Surrogate-model predictions for real and hypothetical materials.

In4PbS7 (space group Pc), Co on Pb's site, in the growth that favours it most | ML-r2SCAN with HSE06 band edges (remark: further charges may be stable) | defect formation energy with EF halfway between the VBM and CBM: 0.84 eV
O7Sr3Zr2 (space group I4/mmm), Sr vacancy defect (VSr), in the growth environment that most promotes this defect | ML-r2SCAN with HSE06 band edges (remark: further charges may be stable) | defect formation energy with EF halfway between the VBM and CBM: 0.45 eV
BaHo2Se4 (space group Cccm), Cs on Ba's site, in the growth that favours it most | ML-r2SCAN+rVV10 with HSE06 band edges (remark: further charges may be stable) | defect formation energy with EF halfway between the VBM and CBM: 0.32 eV
LiRbS3Zr (space group P2_1/m), Rb-on-Zr antisite defect (RbZr), in the growth environment that most promotes this defect | ML-r2SCAN with HSE06 band edges (remark: further charges may be stable) | defect formation energy with EF halfway between the VBM and CBM: 2.63 eV
Zn4TeSe3 (space group P4/mnc), Se on Te's site, in the growth that favours it most | ML-r2SCAN+rVV10 with HSE06 band edges (remark: further charges may be stable) | defect formation energy with EF halfway between the VBM and CBM: -0.14 eV
Lu2MgTe4 (space group Pm), Te-on-Mg antisite defect (TeMg), in the growth environment that most promotes this defect | ML-r2SCAN with HSE06 band edges (remark: further charges may be stable) | defect formation energy with EF halfway between the VBM and CBM: 1.38 eV
GePtZr (space group F-43m), Zr vacancy defect (VZr), in the growth environment that most promotes this defect | ML-r2SCAN with HSE06 band edges (remark: further charges may be stable) | defect formation energy with EF halfway between the VBM and CBM: 2.49 eV
Ag4CdS7Ti2 (space group Cc), H in an interstitial position (H(i)), in the growth environment that most promotes this defect | ML-r2SCAN with HSE06 band edges (remark: further charges may be stable) | defect formation energy with EF halfway between the VBM and CBM: 1.15 eV
CaGeO3 (space group Pnma), substitutional Pr on the Ca site (PrCa), in the growth environment that most promotes this defect | ML-r2SCAN with HSE06 band edges (remark: further charges may be stable) | defect formation energy with EF halfway between the VBM and CBM: -1.07 eV
AsP3Si2Zn2 (space group C2), substitutional Al on the Zn site (AlZn), in the growth environment that most promotes this defect | ML-r2SCAN with HSE06 band edges (remark: further charges may be stable) | defect formation energy with EF halfway between the VBM and CBM: 0.24 eV
In2O3 (space group Ia-3), Dy on In's site, in the growth that favours it most | ML-r2SCAN with HSE06 band edges (remark: further charges may be stable) | defect formation energy with EF halfway between the VBM and CBM: 0.41 eV
Ge4Te3Se (space group P-1), As on Se's site, in the growth that favours it most | ML-r2SCAN+rVV10 with HSE06 band edges (remark: further charges may be stable) | defect formation energy with EF halfway between the VBM and CBM: 0.13 eV
NaLaGa4S8 (space group Fddd), La vacancy, in the growth that favours it most | ML-r2SCAN+rVV10 with HSE06 band edges (remark: further charges may be stable) | defect formation energy with EF halfway between the VBM and CBM: 2.17 eV
MgIn2GeN4 (space group I-42m), Ge on In's site | an ML model of the study of a defect (r2SCAN, against HSE06's band edges) (remark: further charges may be stable) | defect formation energy E_f (EF at midgap, most favorable chemical potentials): -0.76 eV
MgZnSn2As4 (space group I-4), Al on Sn's site | an ML model of the study of a defect (r2SCAN+rVV10, against HSE06's band edges) (remark: further charges may be stable) | defect formation energy E_f (EF at midgap, most favorable chemical potentials): 0.38 eV
BiRuS (space group Pbca), Bi-on-Ru antisite defect (BiRu), in the growth environment that most promotes this defect | ML-r2SCAN+rVV10 with HSE06 band edges (remark: further charges may be stable) | defect formation energy with EF halfway between the VBM and CBM: 2.72 eV